These calculated values have been blurred a little, so none is exact

approximate HSE06 run on monoclinic HfO2, Ba on Hf's site next to interstitial H finished: thermodynamic -1/-3 level above the valence band = 4.76 eV
approximate HSE06 run on monoclinic ZrO2, nearest-neighbor pair of silicon substituting for zirconium and substitutional silicon on the zirconium sublattice finished: fixed-charge binding energy for Si_Zr(0) + Si_Zr(0) → Si_Zr–Si_Zr(0) = 0.94 eV
approximate HSE06 run on zinc-blende ZnTe, vacancy of Zn next to a vacancy of Zn (remark: v_Zn–v_Zn can rearrange into a lower defect) finished: E(-3/-4) − E_VBM = 2.09 eV
approximate HSE06 run on 4H-SiC, complex of F on the C site and P substituting for C (remark: F_C–P_C(+4) may not be converged) finished: +4/+2 transition level relative to the CBM (downward) = 2.9 eV
approximate HSE06 run on α-Al2O3, vacant Al site beside La replacing an Al atom (remark: La_Al–v_Al can rearrange into a lower defect; v_Al can rearrange into a lower defect) finished: binding energy (positive if they attract) (La_Al(0) + v_Al(-1) → La_Al–v_Al(-1)) = 2.47 eV
approximate HSE06 run on silicon, Au on Si's site next to interstitial F finished: defect-pair binding energy for Au_Si(-1) + F_i(+1) → Au_Si–F_i(0) = 0.46 eV
approximate HSE06 run on bulk 2H-WS2, V_S-H_i pair finished: transition level for +1/0 relative to the VBM = 0.25 eV
approximate HSE06 run on crystalline InGaZnO4, with Ga and Zn ordered in rows, silicon replacing a gallium atom beside gallium on the zinc site finished: equilibrium binding energy at the valence band's top = -0.75 eV
approximate HSE06 run on α-quartz SiO2, tin in place of one silicon atom next to an extra, interstitial hydrogen atom finished: binding energy (positive if they attract) (Sn_Si(0) + H_i(+1) → Sn_Si–H_i(+1)) = 0.15 eV
approximate HSE06 run on zinc-blende AlAs, Al vacancy paired with the As vacancy finished: transition level above valence band (0/-2) = 1.12 eV
approximate HSE06 run on rhombohedral LaAlO3, missing O atom beside the Al vacancy (remark: the host may rearrange around v_Al–v_O(+1); the host may rearrange around v_Al(-1)) finished: binding energy (attraction positive) for v_Al(-1) + v_O(+2) → v_Al–v_O(+1) = 1.95 eV
approximate HSE06 run on wurtzite GaN, Cd at a site normally held by Ga directly beside substitutional S on the N site finished: transition level above valence band (+1/0) = 0.38 eV